Values estimated by a neural network for materials that may not exist.

Calculations on C₂GaKO₆ (No. 15) with ML-r2SCAN meta-GGA yield a static permittivity of 6.7.

With ML-HSEsol, we obtain for ordered NaAlTe₁.₅S₀.₅ (No. 63) a static permittivity of 10.2.